Surrogate-model predictions

HfO2 (hafnium oxide) in Pca21, aluminum incorporated on the hafnium sublattice adjacent to potassium incorporated on the hafnium sublattice | ML-estimated DFT-HSE06 | binding energy of the complex (neutral defects, positive = bound) 1.86 eV